Predictions of a model fitted to DFT.

formula, symmetry, case, functional, remark, result
triclinic SnP5, P-1, -, ML-GW (G₀W₀@HSE06), -, estimated E_gap 0.9 eV
CuGeAsSe, P-6m2, -, ML-r²SCAN, without LO-TO splitting, highest optical phonon frequency at Γ 279 cm-1
monoclinic AcK3B2P2O11, Cm, -, ML-r²SCAN, -, effective mass of holes 9 m_e
Nb3ZnIn2Pt3, F-43m, (110) surface, ML-r²SCAN, -, surface energy γ 1.8 J/m²
SnMoO2, C2/m, -, ML-r²SCAN+U, without LO-TO splitting, highest optical phonon frequency at Γ 563 cm-1
amorphous 61.7ZrO2·31.9HfO2·6.4Ta2O5, -, -, ML-r²SCAN with HSE06's shift, a learned potential made the glass; this method failed a lab check, estimated Tauc gap energy E_T 5.0 eV
bcc elemental chromium, -, isolated W impurity, ML-r²SCAN, -, solution energy relative to the elemental solute 0.8 eV
Sn(100)/V2O5(001) interface, -, -, ML-r²SCAN+rVV10 with HSE06 band edges, -, n-type SBH 0.5 eV
SrFeVCr3O14, Cc, -, ML-r²SCAN+U, -, formation energy per atom -2.0 eV/atom
orthorhombic AlCuSeS, Pmm2, (021) slab, ML-r²SCAN+rVV10, -, VBM depth below vacuum 5.4 eV
trigonal TiAl2La2SrO9, P3c1, -, ML-HSE, -, estimated E_gap 4.7 eV
orthorhombic NbTiSi, Fmmm, "Nb vacancy migration, path: the easiest", ML-r²SCAN on a learned potential's paths, -, migration energy barrier 2.1 eV
triclinic Mg15Te8PbSe8, P-1, temperature: 300, ML-r²SCAN+rVV10, -, direction-averaged phonon thermal conductivity of the isotopically pure crystal at room temperature from the Boltzmann transport equation with r2SCAN 2.0 W m-1 K-1
"crystalline Ir3Ru on a HfO2 substrate, interfacial oxygen 7 nm⁻²", -, -, ML-r²SCAN, a learned potential made the glass, work of separation W_sep without relaxation 1.6 J/m²
orthorhombic AgCa2O3, Immm, -, ML-GGA-PBEsol, -, electron-phonon resistivity at 300 K 34 micro-ohm cm
Au3Cu/Ge(111) stack, -, -, ML-r²SCAN with HSE06 band edges, this method failed a lab check, n-type SBH 0.7 eV